# Values estimated by a neural network for known or invented materials

1. Ca$_{2}$CoPt$_{4}$Ge$_{2}$ (No. 139): ML-r2SCAN meta-GGA estimated electronic band gap 0.0 eV
2. AgCuHgAlSe4 (I-4): ML-r2SCAN meta-GGA estimated electronic band gap 0.0 eV